Machine-learning estimates, not calculations

According to estimated HSE06, a nearest-neighbor pair of Mg substituting for C and an Ag atom occupying a C site in 4H-SiC (P63mc) has a binding energy for Ag_C(+1) + Mg_C(+2) → Ag_C–Mg_C(+3) of 1.47 eV.
According to estimated HSE06, a nearest-neighbor pair of substitutional La on the Hf sublattice and a F_O substitution in monoclinic HfO2 (P21/c) (remark: shallow levels aren't counted) has a E(+2/+1) − E_VBM of 0.2 eV.